Surrogate-model predictions

| Compound | Space group | Case | Theory | Remark | Double acceptor level (−/2−) below Ec [eV] |
|---|---|---|---|---|---|
| 2H-MoS2 | P6_3/mmc | As-Zn pair (As_S–Zn_Mo) | ML-hybrid DFT (HSE06) | shallow levels aren't counted | 0.47 |